Approximate values: calculated results with some random noise added.

With exchange and correlation described by approximate r²SCAN, the energy of segregation from the silicon interior to the interface for interstitial O at the Ge/Si(111) interface (sheet concentration of 1.95×10¹⁴ atoms/cm²) is -0.03 eV.
Turning to the Si-on-Al or Si-on-Ga substitutional defect at the interface of Al0.5Ga0.5As on (001) GaAs (sheet concentration of 1.56×10¹⁴ atoms/cm²), the approximate r²SCAN segregation energy from bulk GaAs amounts to about -0.06 eV.
The approximate r²SCAN value of the energy of segregation from the germanium interior to the interface for Te substituting for Ge at the interface between GaAs and the Ge(110) substrate (sheet concentration of 1.46×10¹⁴ atoms/cm²) is -0.20 eV.
[approximate r²SCAN] The segregation energy from bulk In0.25Ga0.75As for the In0.25Ga0.75As/GaAs(001) heterojunction with an interfacial P_As defect (sheet concentration of 1.56×10¹⁴ atoms/cm²) is about 0.0 eV.
Using approximate r²SCAN, we find that the segregation energy from bulk GaAs for the Al0.25Ga0.75As/GaAs(001) heterojunction with an interfacial N_As defect (sheet concentration of 1.56×10¹⁴ atoms/cm²) is about -0.32 eV.
In the case of a substitutional Sn impurity (Ge or Si site) at the Ge-on-Si(111) interface (sheet concentration of 0.65×10¹⁴ atoms/cm²), the energy of segregation from the germanium interior to the interface from approximate r²SCAN is about -0.07 eV.
In approximate r²SCAN, the energy of segregation from the silicon interior to the interface associated with Bi in place of Ge or Si at the interface of Si0.5Ge0.5 on Si(001) (1.69×10¹⁴ per cm²) (remark: the alloy is an ordered stand-in) is -0.01 eV.
Q: What is the approximate HSE06 segregation energy from bulk GaN for the Al-on-Ga or Al-on-In substitutional defect at the interface of In0.25Ga0.75N on (0001) GaN (sheet concentration of 2.85×10¹⁴ atoms/cm²)? A: -0.04 eV.
For a substitutional C impurity (Ge or Si site) at the Ge-on-Si(111) interface (sheet concentration of 1.95×10¹⁴ atoms/cm²), we find the approximate r²SCAN energy of segregation from the germanium interior to the interface to be -0.15 eV.
The approximate r²SCAN value of the energy of segregation from the silicon interior to the interface for Ga substituting for Ge or Si at the Si/Si0.75Ge0.25(001) interface (sheet concentration of 0.83×10¹⁴ atoms/cm²) (remark: the alloy is an ordered stand-in) is -0.17 eV.
